ML estimates (not simulated directly)

Q: What does ML-r2SCAN meta-GGA give for Ba<sub>2</sub>Sr<sub>2</sub>Mg<sub>2</sub>In<sub>2</sub>Au<sub>9</sub> in P-4m2?
A: The shear modulus is 17 GPa.